Estimated by a model fitted to DFT

{"compound": "yttrium monoselenide (100) on a dinickel boride (101) substrate", "method": "ML-predicted r2SCAN+rVV10", "separation work [J/m²]": 2.6}
{"compound": "cobalt distannide (101) on a niobium(110) substrate", "method": "ML-predicted r2SCAN+rVV10", "separation work [J/m²]": 3.1}